Surrogate-model predictions

Formula; Symmetry; System; Method; Remark; Result
2H-MoS2; P63/mmc; vacancy of S next to interstitial Li; ML-estimated DFT-HSE06; shallow levels aren't counted; (+/0) CTL above the VBM 0.31 eV
θ-Al₂O₃; -; defect pair of Ga replacing Al and the Cu interstitial; ML-estimated DFT-HSE06; shallow levels aren't counted; (3+/2+) CTL above the VBM 0.34 eV